Output of a DFT surrogate for known or invented materials:

crystal & space group & method & T$_{Debye}$ [K] \\
\hline
hexagonal NbAsP & P$\bar{6}$2m, #189 & ML-DFT-r2SCAN & 513 \\
monoclinic Yb$_2$WO$_6$ & P2/c, #13 & ML-DFT-r2SCAN & 419 \\
tetragonal Sc$_4$RuIn$_3$ & P4/mmm, #123 & ML-DFT-r2SCAN & 310 \\
hexagonal Nb$_4$InAlB$_2$ & P$\bar{6}$m2, #187 & ML-DFT-r2SCAN & 509 \\
tetragonal AcOBr & P4/nmm, #129 & ML-r2SCAN+rVV10 & 234 \\
cubic ScPt$_2$Zn & Fm$\bar{3}$m, #225 & ML-DFT-r2SCAN & 181 \\
Ca3Pd6Bi2 & Im-3m & ML-DFT-r2SCAN & 225 \\
Ca2TmZn3Pt5 & P4/nmm & ML-DFT-r2SCAN & 225 \\
orthorhombic UReN$_4$ & Pbam, #55 & ML-DFT-r2SCAN & 472 \\
orthorhombic YNiRuMg & Pmmm, #47 & ML-DFT-r2SCAN & 355 \\
orthorhombic MgPdSi & Pnma, #62 & ML-DFT-r2SCAN & 352 \\
YbPdGe2 & P-1 & ML-DFT-r2SCAN & 235 \\
orthorhombic AlGaC$_3$O$_3$ & Aea2, #41 & ML-DFT-r2SCAN & 430 \\
tetragonal LaY$_3$Al$_4$ & P4/mmm, #123 & ML-DFT-r2SCAN & 330 \\
monoclinic Sc$_2$Zr & C2/m, #12 & ML-DFT-r2SCAN & 361 \\
monoclinic Ca$_6$La$_{12}$Sn$_3$Ir$_4$Pd$_2$ & C2/m, #12 & ML-DFT-r2SCAN & 185 \\
orthorhombic BaMnMo$_2$O$_8$ & Pmm2, #25 & ML-DFT-r2SCAN & 307 \\
CoV8 & I4/mmm & ML-DFT-r2SCAN & 415 \\
trigonal YSiBO$_5$ & P3$_1$21, #152 & ML-DFT-r2SCAN & 652 \\
cubic EuAg & Pm$\bar{3}$m, #221 & ML-DFT-r2SCAN & 167 \\
tetragonal ScTaPt$_2$ & P4/mmm, #123 & ML-DFT-r2SCAN & 301 \\
tetragonal CaCoSn$_6$ & P4/mmm, #123 & ML-DFT-r2SCAN & 191 \\
Na4Sc3Mg3O12I & P-43n & ML-DFT-r2SCAN & 452 \\
Sr3Pd4Zn2 & C2/m & ML-DFT-r2SCAN & 223 \\
tetragonal Ti$_4$NiBi$_4$Rh$_3$ & I4mm, #107 & ML-DFT-r2SCAN & 247 \\
orthorhombic Sr$_2$Fe$_6$O$_{11}$ & Ima2, #46 & ML-r2SCAN+U & 456 \\
monoclinic Ba$_2$AuCu$_3$ & Cm, #8 & ML-DFT-r2SCAN & 176 \\
monoclinic BiZn$_4$Al & C2/m, #12 & ML-DFT-r2SCAN & 201 \\
orthorhombic ScZrAgSi$_4$ & Cmcm, #63 & ML-DFT-r2SCAN & 498 \\
monoclinic Ti$_2$Ni$_5$Pt$_3$Rh$_3$ & C2/m, #12 & ML-DFT-r2SCAN & 397 \\
ScNCr4 & F222 & ML-DFT-r2SCAN & 516 \\
tetragonal Si$_2$AuGa$_7$ & P4mm, #99 & ML-DFT-r2SCAN & 241 \\